hexagonal Dy3AgSiS7 in P63, hexagonal, (10-10) facet, from the bulk band edges | ML-DFT (r2SCAN) (remark: 4f levels left out) | IP 5.9 eV